Learned estimates of DFT results for real and hypothetical materials (not first-principles results).

Within ML-r²SCAN, the point defect V_Ru⁰ in Nb6GeRu4 in Cmcm, No. 63 (ruthenium chemical potential at its upper limit) is found to have an E_f of 1.85 eV.
Within ML-HSE06, the point defect V_O⁰ in CaCd2O3 in Cmc21, No. 36 (oxygen chemical potential at its upper limit) is found to have an E_f of 3.18 eV.
The point defect V_Sb⁰ in Ni4SnSb3 in Pm, No. 6 (antimony chemical potential at its upper limit) was studied in ML-r²SCAN, where its E_f equals 2.07 eV.
Within ML-HSE06, the point defect V_O⁰ in double perovskite Ba2ZnWO6 (oxygen chemical potential at its upper limit) is found to have an E_f of 5.48 eV.
The point defect v_V⁰ in Sc4V7PdRu2 in Pmma, No. 51 (vanadium chemical potential at its upper limit) was studied in ML-r²SCAN, where its E_f equals 1.77 eV.
Within ML-r²SCAN, a neutral O vacancy in CsMgMnSbO6 in P-1 (O-rich) is found to have an E_f of 2.98 eV.
The point defect V_N⁰ in C8H8CdN6S2 in P21/c, No. 14 (nitrogen chemical potential at its upper limit) was studied in ML-r2SCAN+rVV10, where its E_f equals 2.61 eV.
Within ML-r²SCAN, a neutral O vacancy in CsKSn7GeO11 in P312 (O-rich) is found to have an E_f of 3.59 eV.